compound	symmetry	system	theory	remark	result
elemental tin (Sn)	Fd$\bar{3}$m	dilute limit of Cu doping	ML-r²SCAN	-	enthalpy of solution from the pure element 1.29 eV
CuInO$_2$ (11$\bar{2}$0) covered by TaO$_2$ (101)	-	-	ML-r²SCAN+rVV10	this method failed a lab check	work of separation per unit area 1.98 J m⁻²
Mg$_{14}$Ni$_{16}$O$_{38}$Pb$_5$U	C2/c	-	ML-r²SCANh	-	ε(0) 18.3
Ba$_2$Fe$_4$HoMnO$_{11}$	I4/m	-	ML-HSE06	-	optical dielectric constant 5.06
samarium(III) phosphate (SmPO$_4$)	P4/mmm	substitutional manganese on the samarium site	ML-r²SCAN with HSE06 band edges	further charges may be stable; 4f levels left out	(0/-) defect level above the top of the valence band 2.06 eV
NbGa$_3$ (001)/CsCuO (100) interface	-	-	ML-r²SCAN+rVV10 with HSE06 band edges	this method failed a lab check	Φ$_{Bn}$ 0.82 eV
Cd$_7$Sb$_2$Sr$_2$Te$_6$	P$\bar{3}$m1	(01$\bar{1}$5) surface plane	ML-r²SCAN+rVV10	-	valence band maximum below the vacuum level 4.69 eV
GaIn$_{19}$Ir$_3$Sr$_5$	Pmma	-	ML-r²SCAN	-	intrinsic resistivity at 300 K 38.4 μΩ cm
amorphous SiO$_2$/HfO$_2$ gate stack with 75% Ce–25% Ag oxide dipole layer	-	-	ML-r²SCAN	a learned potential made the glass; this method failed a lab check; the HfO2 is largely crystalline	ΔVt -0.571 V
amorphous SiO$_2$/HfO$_2$ gate stack with 75% Ge–25% Ca oxide dipole layer	-	-	ML-r²SCAN	a learned potential made the glass; this method failed a lab check; the HfO2 is largely crystalline	ΔVt -0.295 V
YAu on AlGaAs$_2$ (110)	-	-	ML-r²SCAN	-	interface energy -0.29 J m⁻²
CoGeW	Imm2	-	ML-r²SCAN	-	formation energy per atom 0.08 eV/atom
cuprous tetrachloroaluminate (CuAlCl$_4$)	Pnma	-	ML-HSE06	-	optical dielectric constant 2.77
Ni (001)/α-MoB-structured WB (112)	-	-	ML-r²SCAN+rVV10	this method failed a lab check	interface separation energy 4.70 J m⁻²
Na3GdBr6	P21/c	(100) surface	ML-r²SCAN	-	γ$_{surf}$ 0.18 J m⁻²
a-Hf-Al-Zr-O (cation ratio Hf:Al:Zr = 63:22:15)	-	-	ML-r²SCAN with HSE06's shift	a learned potential made the glass; this method failed a lab check	predicted Tauc band gap 5.42 eV
Ge$_3$HfTh$_2$	Cm	-	ML-r²SCAN	-	intrinsic resistivity at 300 K 59 μΩ cm
Rb$_2$Se$_3$V	C2/m	germanium interstitial	an ML model of the study of a defect (r²SCAN, against HSE06's band edges)	further charges may be stable	energy of formation of the defect with the Fermi energy at the gap centre, in the growth limit that favours it 1.71 eV
GdLuS$_2$Te	P$\bar{1}$	-	ML-r²SCAN	-	predicted energy band gap 1.78 eV
K$_2$P$_2$PdS$_6$	Pnma	substitutional strontium on the potassium site	ML-HSE06	further charges may be stable	(+/0) defect level above the top of the valence band 1.94 eV
Cu$_2$GeSTe$_3$Zn	Cm	hydrogen interstitial	ML-r²SCAN+rVV10 with HSE06 band edges	further charges may be stable	(+/0) defect level above the top of the valence band 0.44 eV
PbSe	Fm-3m	Pb migration by the interstitial mechanism, charge: 2, path: the easiest	ML-r²SCAN+rVV10 on a learned potential's paths	-	migration barrier 0.72 eV
Ac$_{24}$AuCu$_3$Ge$_{20}$La$_8$	P2$_1$/m	Ge–Au antisite pair, charge: 0	ML-r²SCAN+rVV10	-	ΔE for site exchange of a nearby atom pair -0.01 eV
RhTe on α-Ga2O3(0001)	-	-	ML-r²SCAN	-	interface energy 1.23 J m⁻²
Lu$_2$O$_3$ (110) covered by V$_3$B$_2$ (110)	-	-	ML-r²SCAN+rVV10	this method failed a lab check	work of separation per unit area 2.08 J m⁻²
amorphous Sb44As10Se38Te8	-	-	ML-r²SCAN	a learned potential made the glass	zero-frequency dielectric constant 33.1
CuGe$_5$Sc$_8$	I$\bar{4}$	-	ML-r²SCAN	-	plasma frequency ω$_p$ 1.30 eV
Ca(111) on CeO2(111) (fluorite structure)	-	-	ML-r²SCAN+rVV10	this method failed a lab check	interface separation energy 2.13 J m⁻²
Mg3O2Se	I4/mmm	-	ML-HSE06	-	optical dielectric constant 4.25
AcFeGe$_2$	P23	-	ML-r²SCAN	-	formation energy per atom -0.42 eV/atom
a-Ge-B-P-Y-O (cation ratio Ge:B:P:Y = 72:17:7:4)	-	-	ML-r²SCAN with HSE06's shift	a learned potential made the glass; this method failed a lab check	predicted Tauc band gap 5.16 eV
ordered SbTe$_{0.875}$S$_{0.125}$Rh$_3$	I4/mmm	(001) surface plane	ML-r²SCAN+rVV10	-	vacuum work function 4.57 eV